# Estimates from a network trained on simulations for known or invented materials (not calculations)

Compound  Symmetry  Functional  Result
ScInMo2  P4/mmm, tetragonal  ML-r²SCAN  stiffness coefficient c12 107 GPa
ordered Zr0.5Ti0.5Zn2InNi2  R-3, rhombohedral  ML-r²SCAN  imaginary part of the interband dielectric function at 1.25 eV 32.6
NaBaPdH3  P63/mmc  ML-r²SCAN  linear birefringence 0.209
LaScSe2  R3m, rhombohedral  ML-r²SCAN  net magnetization 0.000 μB per atom
FrIr5Se8  C2/m  ML-r²SCAN  mass density 9.6 g/cm^3
Ag4CdSi2S7  Cc, monoclinic  ML-r²SCAN  stiffness coefficient c33 79 GPa
MgTi2(PTe4)3  R-3c, rhombohedral  ML-r2SCAN+U  universal anisotropy 1.22
Co20Sb24Te8PdPt3  F-43m, cubic  ML-r²SCAN  ε_1 at 633 nm 9.4
Nb6VGe2Pd2  P42/mnm  ML-r²SCAN  light transmittance τ_v of a 10 nm layer 17.1 %
Pr14Sn4Hg5Ru3  F-43m, cubic  ML-r²SCAN  root-mean-square Fermi velocity 1.57 ×10⁵ m/s
Li3As4P8At3O18  C2  ML-r2SCAN+rVV10 shifted to the HSE06 gap  Abbe number (ν_d) 21.2
Li5Hf8Fe2NiSn6O36  Cm, monoclinic  ML-r2SCAN+U  maximum on-site magnetic moment 3.59 μ_B